Neither calculated nor measured, every value below is a machine-learned model's estimate of what the named method would find. Some random noise has been added.

ML-estimated HSE06 predicts the full dissociation energy (cost of separating the cluster into a vacancy and individual dopants, all neutral) for a cluster of one Sn and two Be substituted next to a vacancy in Ge (Fd-3m) to be about 1.9 eV.
Next is interstitial O at the plane of contact between YSb and Ge(001) (remark: an idealized interface), where ML-estimated r2SCAN puts the segregation energy (best interface site versus semiconductor bulk, negative values favour pile-up) at -2.04 eV.
Within the ML-estimated HSE06 approximation, the pairwise binding energy for the first-neighbour pair formed by a single Bi atom replacing Te and an interstitial Li atom in ZnTe (remark: all defects neutral) takes the value 2.10 eV.
The table lists the ML-estimated r2SCAN dopant segregation energy (best interface site relative to the semiconductor interior, negative if the interface is preferred) for an interstitial vanadium atom where ZrSi meets Si(110) (remark: an idealized interface) as -2.4 eV.
The ML-estimated r2SCAN prediction for the segregation energy of the Pt2Si/SiGe(001) heterointerface hosting Bi substituting for Si (remark: an idealized interface) is 0.1 eV.
The ML-estimated r2SCAN interface segregation energy (referenced to the dopant inside the semiconductor, negative if the best interface site attracts it) for the EuSi2/Si(110) heterointerface hosting the Hf_i defect (remark: an idealized interface) is -3.2 eV.
The ML-estimated r2SCAN number for the relaxed work of separation (impurity left on the energetically preferred surface) of Cu(111) in contact with MoO2(010) (tugarinovite structure) across an interface containing a sheet density of 1.1e15 C atoms per cm² (remark: not checked against measurements) is about 0.2 J/m2.
[ML-estimated HSE06] The neutral complex binding energy for the 1NN complex of a vacant Hf site with a single Na atom replacing Zr in HfZrO4 is about 0.0 eV.
As for an interstitial Au atom directly beside the Be-on-B substitution in bulk hexagonal BN, the binding energy (energy released when two neutral defects form a neutral pair) with ML-estimated HSE06 comes out at 2.4 eV.
